Approximate values from a learned model for materials that may not exist (not first-principles results)

Calculations on Cs3Rb2O8 (space group No. 12) with ML-HSE06 yield a predicted E_gap of 0.57 eV.